Surrogate-model predictions

crystal & system & functional & remark & charge-state transition level (2+/3+) referenced to the VBM [eV] \\
\hline
4H-silicon carbide & defect pair of a Br dopant on a C site and a Cl dopant on a C site & ML-HSE06 hybrid DFT & shallow levels aren't counted & 1.5 \\